Machine-learning estimates, not calculations

Calculations on ZrOS(110) deposited on CdTe(110) with ML-r²SCAN+rVV10 yield a work of separation per unit area of 0.41 J m-2.